Learned estimates of DFT results for materials that may not exist (not simulated directly)

When Ni(100)/1L MoTe₂ is calculated with ML-r²SCAN+rVV10, the unrelaxed interfacial cleavage energy is 1.5 J m-2.
We ran ML-r²SCAN+rVV10 on NiSi₂(110)/1L h-BN and found that its unrelaxed interfacial cleavage energy is 0.3 J m-2.
We ran ML-r²SCAN+rVV10 on V(110)/1L ZrNCl and found that its unrelaxed interfacial cleavage energy is 1.0 J m-2.
We ran ML-r²SCAN+rVV10 on TiS₂/1L GaSe and found that its unrelaxed interfacial cleavage energy is 0.2 J m-2.
We ran ML-r²SCAN+rVV10 on monolayer WS2 on Ti3C2Cl2 and found that its unrelaxed interfacial cleavage energy is 0.3 J m-2.
When Sb(011̄2)/1L PtSe₂ is calculated with ML-r²SCAN+rVV10, the unrelaxed interfacial cleavage energy is 0.4 J m-2.
We ran ML-r²SCAN+rVV10 on HfSiS/1L GeS and found that its unrelaxed interfacial cleavage energy is 0.3 J m-2.
We ran ML-r²SCAN+rVV10 on Cu₃Au(111)/1L WS₂ and found that its unrelaxed interfacial cleavage energy is 0.7 J m-2.
We ran ML-r²SCAN+rVV10 on Sn(100)/1L Bi₂Te₃ and found that its unrelaxed interfacial cleavage energy is 0.4 J m-2.
When Au(110)/1L WSSe (S side down) is calculated with ML-r²SCAN+rVV10, the unrelaxed interfacial cleavage energy is 0.8 J m-2.
When monolayer phosphorene on Co(10-10) is calculated with ML-r²SCAN+rVV10, the unrelaxed interfacial cleavage energy is 3.8 J m-2.
We ran ML-r²SCAN+rVV10 on TiTe₂/1L SnS and found that its unrelaxed interfacial cleavage energy is 0.3 J m-2.